At the ML-r²SCAN level, a neutral missing Rb atom (v(Rb)) in RbCa3Si6O19 (space group R3, no. 146) (under rubidium-rich conditions) shows a formation energy of 4.74 eV.

According to ML-r²SCAN, a neutral missing Ca atom (v(Ca)) in calcium nickel oxide CaNiO2 (space group P4/mmm, no. 123) (under calcium-rich conditions) has a formation energy of 7.04 eV.

According to ML-r²SCAN, a neutral missing Th atom (v(Th)) in Th-Ta-Ni compound ThTa3Ni2 (space group P6/mmm, no. 191) (under thorium-rich conditions) has a formation energy of 3.77 eV.

At the ML-r²SCAN level, a neutral missing Ni atom (v(Ni)) in Zr-Ni-Pt compound Zr3Ni8Pt (space group R3m, no. 160) (under nickel-rich conditions) shows a formation energy of 1.68 eV.

According to ML-r²SCAN, a neutral N vacancy in RuN (space group P-6m2) (N-rich) has a formation energy of 0.37 eV.

At the ML-r²SCAN level, a neutral missing Ni atom (v(Ni)) in Sc-Hf-Ni-Pt compound ScHf3Ni3Pt9 (space group C2/m, no. 12) (under nickel-rich conditions) shows a formation energy of 1.18 eV.

According to ML-r2SCAN+rVV10, a neutral missing As atom (v(As)) in Sn3Sb2As2 (space group P63/mmc, no. 194) (under arsenic-rich conditions) has a formation energy of 1.12 eV.

According to ML-r²SCAN, a neutral missing Sb atom (v(Sb)) in magnesium ruthenium antimonide MgRu4Sb12 (space group Im-3, no. 204) (under antimony-rich conditions) has a formation energy of 2.46 eV.

At the ML-r²SCAN level, a neutral missing Co atom (v(Co)) in CoNi4AsTe2 (space group R-3m, no. 166) (under cobalt-rich conditions) shows a formation energy of -0.29 eV.

According to ML-r2SCAN+rVV10, a neutral Ca vacancy in CaCdSe2 (space group P-4m2) (Ca-rich) has a formation energy of 6.49 eV.

At the ML-r²SCAN level, a neutral missing Ga atom (v(Ga)) in Ga-Co compound GaCo3 (space group P63/mmc, no. 194) (under gallium-rich conditions) shows a formation energy of 1.60 eV.

At the ML-r²SCAN level, a neutral missing B atom (v(B)) in Mg2Ir5SiB2 (space group P4/mbm, no. 127) (under boron-rich conditions) shows a formation energy of 1.18 eV.

According to ML-r2SCAN+rVV10, a neutral missing Te atom (v(Te)) in platinum telluride PtTe2 (space group Pa-3, no. 205) (under tellurium-rich conditions) has a formation energy of 1.70 eV.

At the ML-r²SCAN level, a neutral missing Li atom (v(Li)) in Li-Sc-Cu-Al compound LiScCuAl (space group F-43m, no. 216) (under lithium-rich conditions) shows a formation energy of 0.84 eV.

According to ML-r²SCAN, a neutral missing Cu atom (v(Cu)) in silver copper sulfide AgCuS (space group Cmcm, no. 63) (under copper-rich conditions) has a formation energy of 0.10 eV.

According to ML-r2SCAN+rVV10, a neutral missing Te atom (v(Te)) in scandium zirconium telluride Sc2Zr3Te6 (space group P-31m, no. 162) (under tellurium-rich conditions) has a formation energy of 3.91 eV.

According to ML-r²SCAN, a neutral missing O atom (v(O)) in CuGaOS (space group P21/c, no. 14) (under oxygen-rich conditions) has a formation energy of 3.83 eV.

At the ML-r²SCAN level, a neutral O vacancy in Nb2O5 (space group Pmmn) (O-rich) shows a formation energy of 4.30 eV.

According to ML-r²SCAN, a neutral missing Cu atom (v(Cu)) in AgCu2AsSe4 (space group I-42m, no. 121) (under copper-rich conditions) has a formation energy of 0.28 eV.

At the ML-r2SCAN+rVV10 level, a neutral missing Se atom (v(Se)) in cesium tin selenide Cs2SnSe4 (space group Pnma, no. 62) (under selenium-rich conditions) shows a formation energy of 0.78 eV.

According to ML-r²SCAN, a neutral Si vacancy in La3Si9B36H (space group R3m) (Si-rich) has a formation energy of 3.58 eV.

At the ML-r2SCAN+rVV10 level, a neutral missing La atom (v(La)) in Li9La3Ga2Ge4As8 (space group P21212, no. 18) (under lanthanum-rich conditions) shows a formation energy of 5.71 eV.

At the ML-r²SCAN level, a neutral missing B atom (v(B)) in B4C (space group R-3m, no. 166) (under boron-rich conditions) shows a formation energy of 4.18 eV.

According to ML-r2SCAN+rVV10, a neutral missing In atom (v(In)) in In18Sn4Sb2Rh3 (space group R-3m, no. 166) (under indium-rich conditions) has a formation energy of 0.52 eV.